Machine-learning estimates, not calculations

- Fd-3m PrMg2(111) on Pm-3n Mo3Ge(111): ML-estimated r2SCAN+rVV10 ideal work of separation 3.17 J m⁻²
- rhombohedral NaInSe2(01-12)/tetragonal barium trisulfide (100) interface: ML-estimated r2SCAN+rVV10 ideal work of separation 0.5 J m⁻²
- tetragonal niobium phosphide (001)/rhombohedral titanium(III) oxide (01-12) interface: ML-estimated r2SCAN+rVV10 ideal work of separation 2.7 J m⁻²
- hexagonal titanium(0001)/orthorhombic trinickel boride (010) interface: ML-estimated r2SCAN+rVV10 ideal work of separation 5.86 J m⁻²
- cubic TiIr3(100)/cubic strontium manganite (100) interface: ML-estimated r2SCAN+rVV10 (remark: this method failed a lab check: work of separation) ideal work of separation 4.11 J m⁻²
- A15 Nb3Au(110)/rhombohedral alumina(01-12) interface: ML-estimated r2SCAN+rVV10 (remark: this method failed a lab check: work of separation) ideal work of separation 2.14 J m⁻²
- rhodium(001)/TaN-ended ε-TaN-structured tantalum nitride (0001) interface: ML-estimated r2SCAN+rVV10 (remark: this method has passed no lab check, and failed one on pairs that react) ideal work of separation 3.25 J m⁻²
- Fm-3m Ag(100) on Pnna SnWO4(010): ML-estimated r2SCAN+rVV10 (remark: this method failed a lab check: work of separation) ideal work of separation 0.68 J m⁻²
- Im-3m Ta(110) on R-3c Ni3C(01-12): ML-estimated r2SCAN+rVV10 ideal work of separation 4.92 J m⁻²
- R-3m Sr3V2O8(0001) on Pnma K2SO4(100): ML-estimated r2SCAN+rVV10 ideal work of separation 0.8 J m⁻²
- cubic ruthenium aluminide (110)/cubic dysprosium dihydride (111) interface: ML-estimated r2SCAN+rVV10 ideal work of separation 2.55 J m⁻²
- MoSi2-type TaNi2(110)/cubic V3Sb(111) interface: ML-estimated r2SCAN+rVV10 ideal work of separation 4.01 J m⁻²
- Fm-3m HgPo(100) on P-3m1 Mg3Sb2(10-11): ML-estimated r2SCAN+rVV10 (remark: this method failed a lab check: work of separation) ideal work of separation 0.82 J m⁻²
- hexagonal aluminum diboride (10-12)/tetragonal Mo3B2(201) interface: ML-estimated r2SCAN+rVV10 ideal work of separation 3.71 J m⁻²
- anti-ThCr2Si2-type Gd2BiO2(001)/tetragonal Pd4Se(001) interface: ML-estimated r2SCAN+rVV10 ideal work of separation 3.7 J m⁻²
- tetragonal tantalum phosphide (001)/orthorhombic bismuth metasilicate (100) interface: ML-estimated r2SCAN+rVV10 (remark: this method failed a lab check: work of separation) ideal work of separation 3.65 J m⁻²
- hexagonal tungsten disulfide (0001)/trigonal Cs2PtC2(10-10) interface: ML-estimated r2SCAN+rVV10 ideal work of separation 0.31 J m⁻²
- gold(111)/titanium monoboride (210) interface: ML-estimated r2SCAN+rVV10 (remark: this method has passed no lab check, and failed one on pairs that react) ideal work of separation 2.88 J m⁻²
- Pm-3m TmIn3(111) on Cmcm Hf3AlN(001): ML-estimated r2SCAN+rVV10 ideal work of separation 2.57 J m⁻²
- L21 Co2FeAl(100)/hexagonal vanadium aluminum carbide (0001) interface: ML-estimated r2SCAN+rVV10 ideal work of separation 5.17 J m⁻²
- Fd-3m YNi2(100) on P6/mmm YCu5(10-10): ML-estimated r2SCAN+rVV10 ideal work of separation 2.97 J m⁻²
- hexagonal Nb3Se4(10-10)/fcc copper(100) interface: ML-estimated r2SCAN+rVV10 ideal work of separation 1.61 J m⁻²
- cubic titanium nitride (100)/cubic lutetium titanate (100) interface: ML-estimated r2SCAN+rVV10 (remark: this method failed a lab check: work of separation) ideal work of separation 1.27 J m⁻²
- Pnma PtSi(100) on Pm-3m AuZn(100): ML-estimated r2SCAN+rVV10 ideal work of separation 2.76 J m⁻²